Estimates for ideal, clean interfaces

{"compound": "trigonal HfS₂(0001) grown on trigonal BiPO₄(0001)", "method": "ML-r²SCAN+rVV10", "work of interfacial separation [J/m2]": 0.25}
{"compound": "Fm-3m Rb2TeCl6(111) on P63/mmc MoTe2(0001)", "method": "ML-r²SCAN+rVV10", "work of interfacial separation [J/m2]": 0.24}
{"compound": "tetragonal AlInP₂(100) [zincblende (110)] grown on fluorite-type HgF₂(100)", "method": "ML-r²SCAN+rVV10", "work of interfacial separation [J/m2]": 3.11}
{"compound": "I41md TaP(101) on Pnma SrIn2O4(001)", "method": "ML-r²SCAN+rVV10", "remark": "this method failed a lab check: work of separation", "work of interfacial separation [J/m2]": 1.53}
{"compound": "L21 Co₂MnSn(100) grown on hexagonal PdTe(0001)", "method": "ML-r²SCAN+rVV10", "work of interfacial separation [J/m2]": 3.06}
{"compound": "rhombohedral Bi₄Se₃(0001) grown on trigonal SrZn₂P₂(0001)", "method": "ML-r²SCAN+rVV10", "remark": "this method failed a lab check: work of separation", "work of interfacial separation [J/m2]": 0.58}
{"compound": "tetragonal CoSn₂(110) grown on rutile IrO₂(110)", "method": "ML-r²SCAN+rVV10", "work of interfacial separation [J/m2]": 2.26}
{"compound": "hexagonal NiSb(101̄0) grown on perovskite GdGaO₃(100)", "method": "ML-r²SCAN+rVV10", "remark": "this method failed a lab check: work of separation", "work of interfacial separation [J/m2]": 0.77}
{"compound": "hexagonal Cr₂AlC(0001) grown on cubic Pd₃Sn(111)", "method": "ML-r²SCAN+rVV10", "work of interfacial separation [J/m2]": 4.28}
{"compound": "RuAl(110) deposited on β-NaFeO2-type LiGaO₂(010)", "method": "ML-r²SCAN+rVV10", "remark": "this method failed a lab check: a work of adhesion's change between two substrates", "work of separation (WoS) [J/m2]": 1.93}
{"compound": "tetragonal SrNb₄O₆(001) grown on cubic SrMg(111)", "method": "ML-r²SCAN+rVV10", "work of interfacial separation [J/m2]": 1.83}
{"compound": "cubic HfB₁₂(100) grown on rhombohedral NaTlO₂(101̄4)", "method": "ML-r²SCAN+rVV10", "remark": "this method failed a lab check: work of separation", "work of interfacial separation [J/m2]": 1.47}
{"compound": "orthorhombic Cr₃C₂(001) grown on anti-Ruddlesden-Popper Ca₄P₂O(001)", "method": "ML-r²SCAN+rVV10", "remark": "this method failed a lab check: work of separation", "work of interfacial separation [J/m2]": 1.8}
{"compound": "Pnma IrGe(001) on Fm-3m YPo(100)", "method": "ML-r²SCAN+rVV10", "work of interfacial separation [J/m2]": 2.16}
{"compound": "tetragonal RbAgO(110) grown on cubic Si(110)", "method": "ML-r²SCAN+rVV10", "work of interfacial separation [J/m2]": 0.95}
{"compound": "Fm-3m YN(100) on Pm-3m TlBr(100)", "method": "ML-r²SCAN+rVV10", "work of interfacial separation [J/m2]": 0.36}
{"compound": "tetragonal ZrSiS(001) grown on orthorhombic LaGaO₃(100)", "method": "ML-r²SCAN+rVV10", "remark": "this method failed a lab check: work of separation", "work of interfacial separation [J/m2]": 0.6}
{"compound": "Im-3m Mo(110) on Fm-3m Co2MnAl(100)", "method": "ML-r²SCAN+rVV10", "work of interfacial separation [J/m2]": 4.91}
{"compound": "Y(0001) on WSi2(001) (molybdenum disilicide structure)", "method": "ML-r²SCAN+rVV10", "remark": "this method has passed no lab check, and failed one on pairs that react", "work of separation (WoS) [J/m2]": 3.91}
{"compound": "cubic CaTe(100) grown on trigonal HfS₂(0001)", "method": "ML-r²SCAN+rVV10", "work of interfacial separation [J/m2]": 0.33}
{"compound": "Sr(001) on B-ended YB2(0001) (aluminium diboride structure)", "method": "ML-r²SCAN+rVV10", "remark": "this method has passed no lab check, and failed one on pairs that react", "work of separation (WoS) [J/m2]": 2.9}
{"compound": "hexagonal SrIn₂P₂(0001) grown on tetragonal HfO₂(101)", "method": "ML-r²SCAN+rVV10", "work of interfacial separation [J/m2]": 1.14}
{"compound": "trigonal PtSe₂(0001) grown on cubic CuBr(110)", "method": "ML-r²SCAN+rVV10", "remark": "this method failed a lab check: work of separation", "work of interfacial separation [J/m2]": 0.23}
{"compound": "tetragonal NiSi₃P₄(100) grown on orthorhombic BiVO₄(010)", "method": "ML-r²SCAN+rVV10", "work of interfacial separation [J/m2]": 0.51}